Surrogate-model predictions

* Ni(001) on a NbC(001) substrate: ML-predicted r2SCAN+rVV10 (remark: this method has passed no lab check, and failed one on pairs that react) ideal work of separation 3.39 J/m²
* P42/mnm Ti2N(111) on Pnma PtGe(011): ML-predicted r2SCAN+rVV10 ideal work of separation 3.22 J/m²